Properties predicted by machine learning for real and hypothetical materials:

| Compound | Symmetry | Functional | Isochoric specific heat capacity (298 K) [J/g·K] |
|---|---|---|---|
| Fr2PaF7 | C2/c, #15 | ML-r2SCAN | 0.288 |
| Ti28Sb7C12N9 | R-3m | ML-r2SCAN | 0.437 |
| Ge2TeSe | Pmc2_1, #26 | ML-r2SCAN+rVV10 | 0.276 |
| La2SeO6 | P2_12_12_1, #19 | ML-r2SCAN | 0.379 |
| GdY15O24 | C2, #5 | ML-r2SCAN | 0.431 |
| Hf3Ni6Sn10O32 | Cmc2_1, #36 | ML-r2SCAN | 0.374 |
| Sm3Au5O12 | I-43m, #217 | ML-r2SCAN | 0.238 |
| LaWO4Cl | C2/m, #12 | ML-r2SCAN | 0.329 |
| NiGaS2 | P-4m2, #115 | ML-r2SCAN | 0.465 |
| BaAl6Si3B6O24F2 | P3m1, #156 | ML-r2SCAN | 0.681 |
| RaAu2O4 | I41/amd | ML-r2SCAN | 0.205 |
| Mn(C4H4P2)2(SeCP)2 | C2/m, #12 | ML-r2SCAN+rVV10 | 0.661 |
| Zn2P2PbS7 | Cm | ML-r2SCAN+rVV10 | 0.413 |
| RbNaAl2O(AsO4)2 | Pnma, #62 | ML-r2SCAN | 0.584 |
| Sb2Ti4O11 | C2/c, #15 | ML-r2SCAN | 0.527 |
| K6WO6 | R-3, #148 | ML-r2SCAN | 0.541 |